Rough figures, taken from calculations and perturbed at random.

When tetragonal MgSiAs$_{2}$(101) with an orthorhombic BaMgF$_{4}$(010) overlayer is treated with approximate r2SCAN+rVV10, the work of separation is 0.56 J/m².
Applied to Fm-3m Pt(110) on Pnnm Ti2Se(100), approximate r2SCAN+rVV10 gives the work of separation as 4.91 J/m².
Approximate r2SCAN+rVV10 predicts the work of separation for the LiAlO$_{2}$(100) (γ-LiAlO2 structure)–Au(111) interface (remark: this method failed a lab check: a work of adhesion's change between two substrates) to be 0.24 J/m².
For rhombohedral AlF$_{3}$(01$\bar{1}$2) with a tetragonal Sr$_{4}$As$_{2}$O(001) overlayer, the work of separation at the approximate r2SCAN+rVV10 level of theory is 1.17 J/m².
Here the work of separation for monoclinic PaOBr$_{3}$(001) with a rhombohedral RbLaSe$_{2}$(10$\bar{1}$1) overlayer is given by approximate r2SCAN+rVV10 as about 0.17 J/m².
Estimated work of separation for tetragonal Cr$_{5}$B$_{3}$(101) with a cubic Pt(100) overlayer (approximate r2SCAN+rVV10): 5.18 J/m².
The work of separation obtained with approximate r2SCAN+rVV10 for orthorhombic Ga(111) with an orthorhombic SrNbO$_{3}$(010) overlayer is about 1.38 J/m².
For the work of separation for monoclinic BiSe$_{2}$(10$\bar{1}$) with an InSe(0001) [P6$_{3}$/mmc] overlayer, the approximate r2SCAN+rVV10 value is about 0.2 J/m².
